Surrogate-model predictions

surrogate HSE06 gives the Zr_C-Cr_i complex in 3C-SiC (remark: shallow levels aren't counted) a +1/0 charge-state transition energy above the VBM of 2.05 eV.
estimated HSE06 predicts that Na at an interstitial site as a nearest neighbour of the N_i defect in zincite (ZnO) (remark: shallow levels aren't counted) has a E(+1/0) − E_VBM of 1.13 eV.
ML-predicted HSE06 gives the Fe_i-K_i pair in rutile SnO2 (remark: shallow levels aren't counted) an energy of the +3/+2 transition above the valence band top of 1.57 eV.
ML-predicted HSE06 predicts that the As_Si-N_i pair in zinc-blende SiGe (F-43m) (an ordered alloy) (remark: shallow levels aren't counted) has a +1/0 level, VBM-referenced of 0.13 eV.
surrogate HSE06 gives a nearest-neighbor pair of a W atom occupying a Ga site and a Fe atom occupying a Ga site in zinc-blende GaSb (remark: shallow levels aren't counted) a transition level above valence band (0/-1) of 0.68 eV.
surrogate HSE06 predicts that the Cu_Sn-Ga_Sn pair in α-SnO (P4/nmm) (remark: shallow levels aren't counted) has a ε(0/-1) above the valence band maximum of 0.49 eV.
estimated HSE06 gives an extra, interstitial N atom beside Cu on the Ga site in wurtzite GaN (remark: shallow levels aren't counted) a thermodynamic 0/-1 level above the valence band of 1.61 eV.
ML-HSE06 predicts that a nearest-neighbor pair of substitutional Mo on the Al sublattice and a Br_O substitution in θ-Al2O3 (remark: shallow levels aren't counted) has a transition level above valence band (+4/+3) of 0.68 eV.
ML-HSE06 predicts that a nearest-neighbor pair of Lu substituting for Si and an Ag atom occupying a Si site in beta-Si3N4 (remark: shallow levels aren't counted) has a ε(+1/0) − E_V of 0.16 eV.
ML-predicted HSE06 predicts that a Co interstitial beside interstitial Co in monoclinic HfO2 (remark: shallow levels aren't counted) has a E(+3/+2) − E_VBM of 2.48 eV.
ML-predicted HSE06 gives a nearest-neighbor pair of a vacancy on the N site and substitutional In on the Si sublattice in sinoite (Si2N2O) (remark: shallow levels aren't counted) a transition level above valence band (-1/-2) of 4.73 eV.
ML-predicted HSE06 predicts that a complex of a missing Y atom and a Fe interstitial in cubic Y2O3 (Ia-3) (remark: shallow levels aren't counted) has a position of the +3/+1 level above the VBM of 0.79 eV.
ML-HSE06 gives a complex of one Te atom in place of a host O atom and an empty Zr lattice site at nearest-neighbour separation in HfZrO4 (Pc) (an ordered alloy) (remark: shallow levels aren't counted) a thermodynamic charge transition level (0/-2) from the valence band of 2.71 eV.
surrogate HSE06 predicts that a complex of Pd in place of one Si atom and a Fe_i interstitial in Si-I (remark: shallow levels aren't counted) has a transition level above valence band (0/-1) of 0.95 eV.
ML-estimated HSE06 gives one C atom in place of a host O atom and the O_i defect side by side in alpha-quartz SiO2 (P3221) (remark: shallow levels aren't counted) an energy of the +1/0 transition above the valence band top of 2.73 eV.
ML-predicted HSE06 predicts that substitutional Si on the B sublattice paired with Zn at a B site in bulk hexagonal BN (remark: shallow levels aren't counted) has a location of ε(-1/-2) above the valence band edge of 4.47 eV.
ML-estimated HSE06 predicts that interstitial C next to interstitial Fe in diamond (remark: shallow levels aren't counted) has a +1/0 level relative to the VBM of 2.64 eV.
ML-predicted HSE06 predicts that the lanthanum vacancy beside substitutional selenium on the oxygen sublattice in rhombohedral LaAlO3 (remark: shallow levels aren't counted) has a +4/+3 charge-state transition energy above the VBM of 0.29 eV.
ML-HSE06 predicts that an extra, interstitial Li atom beside Ta replacing a Ge atom in alpha-quartz GeO2 (remark: shallow levels aren't counted) has a E(+2/0) − E_VBM of 3.85 eV.
ML-predicted HSE06 gives a substitutional nitrogen impurity at the selenium site neighboring a vanadium interstitial in 2H-WSe2 (remark: shallow levels aren't counted) a (+1/0) defect level above the top of the valence band of 1.28 eV.
estimated HSE06 gives In on Zr's site next to Ta on Zr's site in monoclinic ZrO2 (P21/c) (remark: shallow levels aren't counted) a thermodynamic 0/-1 level above the valence band of 4.79 eV.
ML-estimated HSE06 gives a complex of Ga occupying one Be site and interstitial Cu at nearest-neighbour separation in wurtzite BeO (remark: shallow levels aren't counted) a ε(+2/0) − E_V of 5.9 eV.
ML-estimated HSE06 gives the 1NN complex of Zr at a site normally held by In with S on the O sublattice in bixbyite In2O3 (Ia-3) (remark: shallow levels aren't counted) a position of the +5/+3 level above the VBM of 0.56 eV.
ML-HSE06 gives interstitial Fe and C on the Al sublattice on neighbouring sites in zinc-blende AlAs (F-43m) (remark: shallow levels aren't counted) a transition level above valence band (+1/0) of 1.28 eV.
ML-estimated HSE06 predicts that the nearest-neighbour pair of a single N atom replacing S and one Sr atom in place of a host Mo atom in bulk 2H-MoS2 (remark: shallow levels aren't counted) has an energy of the 0/-1 transition above the valence band top of 0.31 eV.
estimated HSE06 predicts that a nearest-neighbor pair of yttrium at an aluminum site and manganese substituting for aluminum in wurtzite AlN (remark: shallow levels aren't counted) has a thermodynamic charge transition level (0/-1) from the valence band of 2.44 eV.
surrogate HSE06 gives Ge on La's site next to Mg on La's site in A-La2O3 (remark: shallow levels aren't counted) a +2/0 level, VBM-referenced of 0.8 eV.
ML-predicted HSE06 gives the Sc_Ga-V_As pair in zinc-blende GaAs (remark: shallow levels aren't counted) a (+1/-1) level measured from the valence band maximum of 0.72 eV.
ML-estimated HSE06 predicts that a complex of an extra, interstitial Cl atom and a H interstitial in beta-Ga2O3 (C2/m) (remark: shallow levels aren't counted) has a +2/+1 level, VBM-referenced of 2.4 eV.
ML-predicted HSE06 gives a complex of Ca replacing a Mg atom and Na on the Mg site in MgO (Fm-3m) (remark: shallow levels aren't counted) an energy of the +1/0 transition above the valence band top of 0.16 eV.
ML-estimated HSE06 gives the C_O-V_Si complex in HfSiO4 (I41/amd) (remark: shallow levels aren't counted) an energy of the +2/0 transition above the valence band top of 3.37 eV.
ML-HSE06 predicts that As on O's site next to As on Sc's site in cubic Sc2O3 (remark: shallow levels aren't counted) has a E(+3/+1) − E_VBM of 1.92 eV.